# A fitted model's guesses for real and hypothetical materials

With ML-r2SCAN, we obtain for Hf9Si2GeO24 [Cm] an ε_∞ (r2SCAN) of 4.2. Calculations on N4H6Mn2O6 [P2_1/c, #14] with ML-HSE06 yield a high-frequency dielectric constant ε_∞ of 3.5. With ML-HSE06, we obtain for BaGaAsS4 [P-1] a high-frequency dielectric constant ε_∞ of 4.9. With ML-PBE0, we obtain for Na3Sr2AsO6 [C2/m, #12] a high-frequency dielectric constant ε_∞ of 3.0.